compound; symmetry; theory; G [GPa]
Sc3Ru; P6_322, no. 182; ML-r2SCAN; 29
BaSrZn2; Pmc2_1, no. 26; ML-r2SCAN; 9
Mg2ScZn2Ir2Pt; P1, no. 1; ML-PBEsol; 52
Rb4As2S5; Cm, no. 8; ML-r2SCAN+rVV10; 8
Y5RhZn4; P4/mmm, no. 123; ML-r2SCAN; 37
Cu(ClO3)2; P2_1, no. 4; ML-r2SCAN+U; 12
Sr2Al3Hg; P6/mmm, no. 191; ML-r2SCAN+rVV10; 35
Te8H7KO2Se; P21/c; ML-r2SCAN+rVV10; 7
Nb2ZnFe3BiMo3; P-3m1, no. 164; ML-r2SCAN+rVV10; 62
Al2MoIr; Pm-3n, no. 223; ML-r2SCAN+rVV10; 100
NaSbTeO6; P-31c, no. 163; ML-r2SCAN; 37
Li2Zn14PoP7At7; I-42d; ML-r2SCAN+rVV10; 22
Sn3SeS3; Cmcm; ML-r2SCAN+rVV10; 19
W3SiS8; Pmc2_1, no. 26; ML-r2SCAN+rVV10; 32
C9H16N2O6; Cc; ML-r2SCAN+rVV10; 9
CaSi2O5; Pnma, no. 62; ML-r2SCAN+rVV10; 42
Y18Fe3Cu3Sn7Rh4; P-3m1; ML-r2SCAN; 39
SrLaRu2Ge2; P4mm, no. 99; ML-r2SCAN; 36
Ge3Te2O12; R-3, no. 148; ML-r2SCAN; 63
Sc4ZrSi5; P4/mmm, no. 123; ML-r2SCAN; 55
AlZnGa; P6_3/mmc, no. 194; ML-r2SCAN; 19
Ba6WO6F6; R-3, no. 148; ML-r2SCAN+rVV10; 27
NaPd2Mg4; P4/mmm, no. 123; ML-r2SCAN; 21
Ba2GeS4; I4/mmm, no. 139; ML-r2SCAN; 25